Properties predicted by machine learning for real and hypothetical materials

Mg3Si9Ni5O26 (space group P-31c) / ML-r2SCAN+U+rVV10 / predicted band gap 4.20 eV
Ta4Al3 (space group P6/mmm) / ML-DFT (r2SCAN) / predicted band gap 0.00 eV